Approximate values from a learned model (not calculations)

According to ML-DFT (r2SCAN), Hf₂LuZr₂ [R3̄m, rhombohedral] has an estimated band gap of 0.00 eV.
According to ML-TASK, Ru₂HfZrCo₂Si₂ [P4̄m2, tetragonal] has an estimated band gap of 0.04 eV.
According to ML-DFT (r2SCAN), RePd₂Ru₂ [P3m1, trigonal] has an estimated band gap of 0.00 eV.
According to ML-DFT (r2SCAN), NiSbO₄ [P1̄, triclinic] has an estimated band gap of 0.33 eV.
At the ML-DFT (r2SCAN) level, TiSi3B [Pnma] shows an estimated band gap of 0.00 eV.
At the ML-r2SCAN+rVV10 level, C₁₂H₁₄N₄ [P1̄, triclinic] shows an estimated band gap of 3.00 eV.
At the ML-DFT (r2SCAN) level, CeTiAsO2 [Cmcm] shows an estimated band gap of 0.00 eV.
At the ML-r2SCAN+U level, MnCr₂In₆Fe₃O₁₈ [P6₂22, hexagonal] shows an estimated band gap of 1.44 eV.